# Machine-learning estimates for real and hypothetical materials

With ML-HSE06, we obtain for fluorine replacing oxygen (F_O) in GeSe2O6 (P2_1/c) (remark: further charges may be stable) a transition level above valence band (+1/0) of 2.75 eV.
Calculations on the (112) WNbLi7Cl4O5 surface (I-4m2) with ML-r2SCAN yield a surface energy of 0.48 J/m².